Machine-learning estimates, not calculations

- sinoite (disilicon dinitride oxide), lanthanum–copper defect pair (La_Si–Cu_i): surrogate hybrid DFT (HSE06) pairing energy (positive if bound) for La_Si′ + Cu_i^• → (La_Si–Cu_i)^× 1.35 eV
- quartz (silicon dioxide) (#154), arsenic–copper defect pair (AsSi–CuSi): surrogate hybrid DFT (HSE06) pairing energy (positive if bound) for As_Si^• + Cu_Si^× → (As_Si–Cu_Si)^• 0.7 eV
- w-aluminum nitride, beryllium–scandium defect pair (BeAl–ScAl): ML-predicted hybrid DFT (HSE06) pairing energy (positive if bound) for Be_Al′ + Sc_Al^× → (Be_Al–Sc_Al)′ 0.1 eV
- fcc elemental silver, vacancy-assisted diffusion of substitutional fluorine on silver sites: estimated DFT (r2SCAN) migration barrier 0.47 eV
- zinc-blende ZnTe, hydrogen diffusing interstitially, singly positive: surrogate hybrid DFT (HSE06) migration barrier 0.54 eV
- beta-gallium(III) oxide (#12), chlorine–strontium defect pair (ClO–SrGa): ML-estimated hybrid DFT (HSE06) pairing energy (positive if bound) for Cl_O^• + Sr_Ga′ → (Cl_O–Sr_Ga)^× 0.53 eV
- 2H-tungsten diselenide, vacancy–beryllium defect pair (Vac_W–Be_i): estimated hybrid DFT (HSE06) (remark: shallow levels aren't counted) (0/-) CTL above the VBM 0.62 eV
- hexagonal lanthana, carbon diffusing interstitially, doubly positive: surrogate DFT (r2SCAN) migration barrier 1.41 eV
- B4 zinc(II) oxide, silver–titanium defect pair (AgZn–TiZn): ML-hybrid DFT (HSE06) (remark: shallow levels aren't counted) (2+/+) CTL above the VBM 0.32 eV
- β-silicon nitride, antimony diffusing interstitially, singly positive: ML-estimated DFT (r2SCAN) migration barrier 0.1 eV
- HfZrO4 (HZO) (#7), lithium–yttrium defect pair (LiZr–YZr), an ordered alloy: estimated hybrid DFT (HSE06) (remark: shallow levels aren't counted) (-/2-) CTL above the VBM 1.44 eV
- zinc-blende SiGe (#216), oxygen–silicon defect pair (O_Si–Si_i), an ordered alloy: ML-estimated hybrid DFT (HSE06) (remark: shallow levels aren't counted) (0/-) CTL above the VBM 1.06 eV
- bixbyite In2O3 (Ia-3), Hf on In's site next to a vacancy of In: ML-estimated hybrid DFT (HSE06) (remark: shallow levels aren't counted) (2+/+) CTL above the VBM 0.49 eV
- tetragonal stannous oxide, sulfur diffusing interstitially, doubly negative: ML-estimated DFT (r2SCAN) migration barrier 0.74 eV
- zinc-blende aluminum arsenide, antimony diffusing interstitially, singly positive: ML-predicted DFT (r2SCAN) migration barrier 0.87 eV
- HfSiO4 (I41/amd), C on O's site next to interstitial Na: ML-estimated hybrid DFT (HSE06) (remark: shallow levels aren't counted) (-/3-) CTL above the VBM 7.08 eV